Rough figures, taken from calculations and perturbed at random

formula & symmetry & case & theory & remark & result \\
\hline
4H-SiC & - & chlorine replacing a carbon atom beside beryllium in place of one silicon atom & approximate HSE06 & - & binding energy in the neutral charge state 6.41 eV \\
wurtzite GaN & - & Al_Ga-S_N pair & approximate HSE06 & - & neutral complex dissociation energy -0.51 eV \\
monoclinic HfO2 & - & Hf vacancy adjacent to S at a site normally held by O & approximate HSE06 & S_O–v_Hf(0) can rearrange into a lower defect; S_O–v_Hf can rearrange into a lower defect; v_Hf(-4) may not be converged & binding energy evaluated at mid-gap 3.74 eV \\
monoclinic Ga2O3 & - & C_O-H_i complex & approximate HSE06 & - & transition level above valence band (+1/-1) 2.38 eV \\
α-quartz SiO2 & P3221 & 1NN complex of the V_O defect with one Sn atom in place of a host Si atom & approximate HSE06 & Sn_Si–v_O(+2) may not be converged & binding energy (Fermi level at the valence band's top) 0.88 eV \\
HfZrO4 & Pc & W replacing a Hf atom beside Sc at a Hf site, an ordered alloy & approximate HSE06 & - & (+2/+1) level measured from the valence band maximum 0.11 eV \\
diamond cubic Si & Fd-3m & aluminum substituting for silicon paired with a Pt_Si substitution & approximate HSE06 & - & binding energy for all-neutral constituents 0.6 eV \\